Estimated by a model fitted to DFT

Sn(100) on CdF2(110) (fluorite structure) by surrogate r²SCAN+rVV10 (remark: this method failed a lab check: a work of adhesion's change between two substrates) → work of separation 0.7 J/m²
tetragonal PbF4 (001) covered by tetragonal YPO4 (110) by surrogate r²SCAN+rVV10 → work of separation 0.7 J/m²
cubic Ni3Ge (100) covered by orthorhombic YGe3 (021) by surrogate r²SCAN+rVV10 → work of separation 3.81 J/m²
hexagonal Zn (0001) covered by C15 MgCu2 (111) by surrogate r²SCAN+rVV10 → work of separation 2.46 J/m²
R-3m Ti8C5(0001) on I41md NbAs(101) by surrogate r²SCAN+rVV10 → work of separation 4.04 J/m²
tetragonal MoSi2 (101) covered by α-Ti3AlC2 (0001) by surrogate r²SCAN+rVV10 → work of separation 4.23 J/m²
cubic Co2MnGa (100) covered by hexagonal TaB2 (10-12) by surrogate r²SCAN+rVV10 → work of separation 4.69 J/m²
cubic CaSe (100) covered by tetragonal AgIn5Se8 (001) by surrogate r²SCAN+rVV10 → work of separation 0.57 J/m²
rhombohedral KDyS2 (0001) covered by α-Pt2Si (101) by surrogate r²SCAN+rVV10 (remark: this method failed a lab check: work of separation) → work of separation 0.51 J/m²
cubic GaSb (100) covered by cubic PbTiO3 (100) by surrogate r²SCAN+rVV10 → work of separation 0.99 J/m²
cubic HfW2 (111) covered by cubic MgPd (100) by surrogate r²SCAN+rVV10 → work of separation 4.42 J/m²
tetragonal K2PdCl4 (111) covered by cubic ZrC (100) by surrogate r²SCAN+rVV10 (remark: this method failed a lab check: work of separation) → work of separation 0.57 J/m²
orthorhombic Ba5Sb4 (201) covered by stannite Cu2CdGeTe4 (001) by surrogate r²SCAN+rVV10 → work of separation 0.99 J/m²
rhombohedral Sb2TeSe2 (0001) covered by monoclinic Ir4Si5 (001) by surrogate r²SCAN+rVV10 (remark: this method failed a lab check: work of separation) → work of separation 0.81 J/m²
orthorhombic BaCO3 (001) covered by monoclinic Ni3Sn4 (100) by surrogate r²SCAN+rVV10 (remark: this method failed a lab check: work of separation) → work of separation 0.89 J/m²
fcc Ag (111) covered by orthorhombic SrSn (001) by surrogate r²SCAN+rVV10 → work of separation 1.29 J/m²
Pnma Sr2Si(001) on Pmc21 AlGaN2(010) [wurtzite (10-10)] by surrogate r²SCAN+rVV10 → work of separation 1.46 J/m²
tetragonal CuAu (110) covered by cubic Mo3Ga (111) by surrogate r²SCAN+rVV10 → work of separation 3.6 J/m²
orthorhombic SrGd2O4 (100) covered by tetragonal FePd (101) by surrogate r²SCAN+rVV10 (remark: this method failed a lab check: work of separation) → work of separation 1 J/m²
cubic FeNi3 (111) covered by tetragonal TaO2 (101) by surrogate r²SCAN+rVV10 → work of separation 2.89 J/m²
cubic RbF (100) covered by cubic LaCd (100) by surrogate r²SCAN+rVV10 (remark: this method failed a lab check: work of separation) → work of separation 0.75 J/m²
1T'-MoTe2 (001) covered by cubic Fe (111) by surrogate r²SCAN+rVV10 → work of separation 1.52 J/m²
cubic GaN (100) covered by α-V3S (110) by surrogate r²SCAN+rVV10 (remark: this method failed a lab check: work of separation) → work of separation 4.32 J/m²
Mo (110) coating on TaN (10−11) (ε-TaN type) by surrogate r²SCAN+rVV10 (remark: this method has passed no lab check, and failed one on pairs that react) → work of separation 4.12 J/m²